Rough figures, taken from calculations and perturbed at random.

In this work, the electron barrier from the lower sheet into the upper for a bilayer with PbBi2Te4 on top of Bi2Te3 at the approximate r2SCAN+rVV10 with HSE06 band edges level is about -0.31 eV.
Approximate r2SCAN+rVV10 with HSE06 band edges puts the electron barrier from the lower sheet into the upper for LaOBr on PtSeS at 1.59 eV.
Approximate r2SCAN+rVV10 with HSE06 band edges predicts the electron barrier from the lower sheet into the upper for a bilayer with GeI2 on top of PtSe2 to be about 0.4 eV.
Here the electron barrier from the lower sheet into the upper for a bilayer with WSe2 on top of antimonene is given by approximate r2SCAN+rVV10 with HSE06 band edges as 0.1 eV.
The predicted electron barrier from the lower sheet into the upper for a bilayer with MgPSe3 on top of BiTeBr, using approximate r2SCAN+rVV10 with HSE06 band edges, is about 1.82 eV.
For the electron barrier from the lower sheet into the upper of a bilayer with PtTe2 on top of PtS2, approximate r2SCAN+rVV10 with HSE06 band edges yields 0.16 eV.
With approximate r2SCAN+rVV10 with HSE06 band edges, the electron barrier from the lower sheet into the upper for HfS3 on MoS2 is -0.78 eV.
Turning to a bilayer with PtSeS on top of PbI2, the approximate r2SCAN+rVV10 with HSE06 band edges electron barrier from the lower sheet into the upper amounts to -0.3 eV.
Our approximate r2SCAN+rVV10 with HSE06 band edges estimate of the electron barrier from the lower sheet into the upper for a bilayer with GeH on top of BiOBr is about 1.76 eV.
For a system consisting of a bilayer with MoTe2 on top of BiBrTe, the approximate r2SCAN+rVV10 with HSE06 band edges electron barrier from the lower sheet into the upper is about 0.8 eV.
The approximate r2SCAN+rVV10 with HSE06 band edges result for the electron barrier from the lower sheet into the upper of a bilayer with PtSeTe on top of ZrSSe (remark: unreliable, as it has next to no gap) is 0.9 eV.
The approximate r2SCAN+rVV10 with HSE06 band edges value of the electron barrier from the lower sheet into the upper for a bilayer with SbI3 on top of In2Se3-tet is 0.46 eV.
Applied to WSeS on PtTeS, approximate r2SCAN+rVV10 with HSE06 band edges gives the electron barrier from the lower sheet into the upper as 0.94 eV.
When a bilayer with BN on top of TeO2 is treated with approximate r2SCAN+rVV10 with HSE06 band edges, the electron barrier from the lower sheet into the upper is 2.0 eV.
The approximate r2SCAN+rVV10 with HSE06 band edges electron barrier from the lower sheet into the upper for a bilayer with PtTeS on top of SnS2 is about 0.1 eV.
With exchange and correlation described by approximate r2SCAN+rVV10 with HSE06 band edges, the electron barrier from the lower sheet into the upper for a bilayer with PtSe2 on top of SnSe2 is about 0.84 eV.
For the electron barrier from the lower sheet into the upper of a bilayer with PtSTe on top of In2Se3-oct (remark: unreliable, as it has next to no gap), approximate r2SCAN+rVV10 with HSE06 band edges yields 1.3 eV.
